crystal, functional, remark, Ev(first layer) - Ev(second layer) [eV]
Si₀.₄₃₇₅Ge₀.₄₃₇₅Sn₀.₁₂₅/Ge₀.₄₃₇₅Si₀.₅₆₂₅ heterostructure on Si₀.₅Ge₀.₅(001), ML-HSE06 with spin–orbit coupling, this method failed a lab check, 0.40